At the ML-r²SCAN+rVV10 with HSE06 band edges level, tetragonal GeO2(110)/tetragonal Cu2HgGeS4(110) shows a valence band step from Cu2HgGeS4 to GeO2 of -2.77 eV.
At the ML-r²SCAN+rVV10 level, a neutral tellurium vacancy in YSb3Te6 (R-3m) (Te-rich conditions) shows a formation enthalpy of 1.71 eV.